Predictions of a model fitted to DFT for possibly hypothetical materials (not calculations):

compound & method & remark & result \\
\hline
As0.36Se0.64 glass & ML-HSE06 hybrid DFT & a learned potential made the glass & estimated energy gap excluding band tails 2.19 eV \\
amorphous SiO2/HfO2 with an oxide layer of 75% W and 25% Dy & ML-r2SCAN meta-GGA & a learned potential made the glass; this method failed a lab check; the HfO2 is largely crystalline & Vt shift -0.201 V \\